# Approximate values from a learned model for possibly hypothetical materials (not first-principles results)

Pd5Co [P-3m1], v_Pd^× defect, in the palladium-rich limit
functional: ML-r²SCAN
E_f: 1.11 eV

monolayer GaSe on Bi(01-12)
functional: ML-r²SCAN+rVV10 with HSE06 band edges
remark: this method failed a lab check
electron barrier height: 0.80 eV

amorphous Sb75La25 oxide
functional: an ML model of a learned potential
mass density ρm: 4.93 g/cm³

ordered Mg0.25Zn0.75O [Cm]
functional: ML-r²SCAN
κL (avg., isotopically pure, 300 K, r2SCAN-BTE): 31.5 W m-1 K-1

NiAl (110)/InTaO4 (010) (wolframite type) interface
functional: ML-r²SCAN+rVV10
remark: this method failed a lab check
ideal work of separation (W_sep): 1.49 J m⁻²

monolayer PtS2 on Sb(0001)
functional: ML-r²SCAN+rVV10
unrelaxed interfacial cleavage energy: 0.26 J m⁻²

largely disordered AlBa on amorphous Al2O3
functional: ML-r²SCAN
remark: a learned potential made the glass
work of separation with slabs frozen at the interface geometry: 2.14 J m⁻²

CaLa3Rh [Pm-3m]
functional: ML-r²SCAN
plasma frequency: 3.01 eV

Rh3PtGa [C2/c], (001) face
functional: ML-RPBE
CO adsorption energy (RPBE): -1.54 eV

Bi2O3 [Pccn], Fe_Bi defect
functional: ML-r²SCAN with HSE06 band edges
remark: further charges may be stable
ε(-/0) − Ev: 2.33 eV

hafnium-boron glass (86 at.% Hf and 14 at.% B)
functional: ML-r²SCAN
remark: a learned potential made the glass
material density: 13.20 g/cm³

Cu3TaTe4 [P-43m], W_Ta defect
functional: ML-DD-RSH-CAM
remark: further charges may be stable
ε(-/0) − Ev: 1.57 eV

P3InZn8 [C2/m]
functional: ML-r²SCAN
formation enthalpy: -0.11 eV/atom

Rb3Sc3US8 [R-3m]
functional: ML-r²SCAN+rVV10
effective hole mass: 11.9 m0

Sc2SnTe [I-42d], (110) surface, from the bulk band edges
functional: ML-HSE
E_vac − E_VBM: 4.42 eV

chalcopyrite BeSnP2, Li_Be defect
functional: an ML model of the study of a defect (r²SCAN, against HSE06's band edges)
remark: further charges may be stable
defect formation enthalpy at mid-gap EF under the growth conditions most favourable to the defect: 0.85 eV

Sc2O3 [Pbcn], interstitial H, in the growth that favours it most
functional: ML-r²SCAN with HSE06 band edges
remark: further charges may be stable
energy of defect formation with the Fermi level at the gap centre: 1.05 eV

MnBr2Nb [Amm2]
functional: ML-r²SCAN
shear modulus: 12.5 GPa

Ru9Cu2Al3Si7 [P-6]
functional: ML-r²SCAN
bulk modulus: 230 GPa

Sm3Au3Bi4 [I-43d], Zr_Sm defect
functional: ML-r²SCAN+rVV10 with HSE06 band edges
remark: further charges may be stable; 4f levels left out
ε(0/+) − Ev: 0.75 eV

Rb2VTeSe2 [C2/m]
functional: ML-r²SCAN+rVV10
estimated electronic band gap: 0.82 eV

Fm-3m Fe3Si(111) on P21/m TiS3(001)
functional: ML-r²SCAN+rVV10 with HSE06 band edges
remark: this method failed a lab check
electron barrier height: 0.16 eV

Be2NiWO6 [C2/m], (001) face
functional: ML-r²SCAN
E_vac − E_VBM: 6.34 eV

Zr2Ir3P3 [Pnma]
functional: ML-r²SCAN
shear modulus: 95 GPa